Estimates from a network trained on simulations for possibly hypothetical materials.

a-P55Ge12Se33 / ML-r2SCAN+rVV10 (remark: a learned potential made the glass) / formation energy: 0.01 eV/atom
amorphous In10Te83Se7 / ML-r2SCAN+rVV10 (remark: a learned potential made the glass) / formation energy: 0.00 eV/atom
amorphous C93Li7 at 2.289 g/cm³ / ML-r2SCAN+rVV10 (remark: a learned potential made the glass) / formation energy: 0.50 eV/atom
a-Al55N45 (mass density 2.607 g cm⁻³) / ML-r2SCAN+rVV10 (remark: a learned potential made the glass) / formation energy: -1.45 eV/atom
Ca58Y22B5Mg15 amorphous alloy / ML-DFT (r2SCAN) (remark: a learned potential made the glass) / formation energy: 0.07 eV/atom
amorphous As33Ge5Se62 / ML-r2SCAN+rVV10 (remark: a learned potential made the glass) / formation energy: -0.06 eV/atom
amorphous 80.9ZrO2–9.3Bi2O3–9.8TiO2 (mol%) / ML-r2SCAN+rVV10 (remark: a learned potential made the glass) / formation energy: -3.30 eV/atom
amorphous 26.6Ga2O3–50.6ZnO–22.8SnO2 (mol%) / ML-r2SCAN+rVV10 (remark: a learned potential made the glass) / formation energy: -1.80 eV/atom
a-Sb37Ge17Se46 / ML-r2SCAN+rVV10 (remark: a learned potential made the glass) / formation energy: -0.09 eV/atom
a-Ge11Se64Te25 / ML-r2SCAN+rVV10 (remark: a learned potential made the glass) / formation energy: 0.00 eV/atom
a-Ga33Sb14Si53 / ML-r2SCAN+rVV10 (remark: a learned potential made the glass) / formation energy: 0.12 eV/atom
amorphous Zn73Si15Co12 oxide / ML-r2SCAN+rVV10 (remark: a learned potential made the glass) / formation energy: -1.89 eV/atom
W61Al16Co12Mo11 amorphous alloy / ML-DFT (r2SCAN) (remark: a learned potential made the glass) / formation energy: 0.26 eV/atom
a-Si70H18O12 (mass density 3.221 g cm⁻³) / ML-r2SCAN+rVV10 (remark: a learned potential made the glass) / formation energy: -0.06 eV/atom
amorphous 71.8SiO2–17.6K2O–10.6BaO (mol%) / ML-r2SCAN+rVV10 (remark: a learned potential made the glass) / formation energy: -2.89 eV/atom
Nb76B24 amorphous alloy / ML-DFT (r2SCAN) (remark: a learned potential made the glass) / formation energy: -0.10 eV/atom
amorphous Si76Y20Ni4 oxynitride with 30% N / ML-r2SCAN+rVV10 (remark: a learned potential made the glass) / formation energy: -2.50 eV/atom
amorphous 65.4TeO2–17.9Bi2O3–11.1WO3–5.6In2O3 (mol%) / ML-r2SCAN+rVV10 (remark: a learned potential made the glass) / formation energy: -1.39 eV/atom
a-P5Se77Te18 / ML-r2SCAN+rVV10 (remark: a learned potential made the glass) / formation energy: 0.10 eV/atom
amorphous Zr73W15Ge12 oxide / ML-r2SCAN+rVV10 (remark: a learned potential made the glass) / formation energy: -3.15 eV/atom
a-Ge0.7Si0.3O1.687N0.209 / ML-r2SCAN+rVV10 (remark: a learned potential made the glass) / formation energy: -1.90 eV/atom
Ba71Mg18Ta7Zr4 amorphous alloy / ML-DFT (r2SCAN) (remark: a learned potential made the glass) / formation energy: 0.03 eV/atom
amorphous Ti66Co26B8 / ML-DFT (r2SCAN) (remark: a learned potential made the glass) / formation energy: -0.14 eV/atom
a-Te48Si14S38 / ML-r2SCAN+rVV10 (remark: a learned potential made the glass) / formation energy: -0.21 eV/atom